Approximate values from a learned model (not simulated directly):

When Hg2IF in Cm is calculated with ML-HSE06, the estimated band gap is 2.11 eV.